As6BaCo10 [Pnma]; ML-DFT (r2SCAN); plasma frequency: 1.33 eV
HfNZr [Pmn21]; ML-r2SCAN, from the Fermi surface; mean plasma frequency: 3.84 eV
InAs3 [R-3m]; ML-DFT (r2SCAN); plasma frequency: 2.15 eV
Cr3Fe [Cmmm]; ML-DFT (r2SCAN); plasma frequency: 2.42 eV
La8Zn4RuPt5Rh3 [Cmmm]; ML-DFT (r2SCAN); plasma frequency: 2.56 eV
Ge5Ir6Zn [Immm]; ML-DFT (r2SCAN); plasma frequency: 5.39 eV
Ag7Ba3GaIn2Mg8 [Cmm2]; ML-DFT (r2SCAN); plasma frequency: 3.54 eV
CrO2Pt [P2/c]; ML-r2SCAN+U; plasma frequency: 4.36 eV
SbTa3W2 [P-62m]; ML-DFT (r2SCAN); plasma frequency: 2.86 eV
Al2Ca2Sb [C2/c]; ML-DFT (r2SCAN); plasma frequency: 2.51 eV
BaGa2Ti9 [P6/mmm]; ML-DFT (r2SCAN); plasma frequency: 1.97 eV
HfZn2Ga [P4/mmm]; ML-DFT (r2SCAN); plasma frequency: 5.46 eV
Au8Al2Bi [P-1]; ML-DFT (r2SCAN); plasma frequency: 4.93 eV
NbNi2Pt [I-4m2]; ML-DFT (r2SCAN); plasma frequency: 4.27 eV
Ca6RuSr2 [Fm-3m]; ML-DFT (r2SCAN); plasma frequency: 2.74 eV
Cu6In2La [I41/acd]; ML-DFT (r2SCAN); plasma frequency: 4.04 eV
IrSi2Yb2 [C2/m]; ML-DFT (r2SCAN); plasma frequency: 2.07 eV
Ag8Pt [I4/mmm]; ML-DFT (r2SCAN); plasma frequency: 6.84 eV
Ga12IrLu4 [Cmm2]; ML-DFT (r2SCAN); plasma frequency: 3.61 eV
CuLaNiSn2 [P4/nmm]; ML-DFT (r2SCAN); plasma frequency: 4.63 eV
Ge4Sb3 [Pnma]; ML-DFT (r2SCAN); plasma frequency: 3.31 eV
CuF6Zn [R-3]; ML-DFT (r2SCAN); plasma frequency: 1.68 eV
PdRhAu [Imma]; ML-DFT (r2SCAN); plasma frequency: 5.16 eV
Au46Bi3Fe6Sc6Zr5 [P4/mmm]; ML-DFT (r2SCAN); plasma frequency: 2.89 eV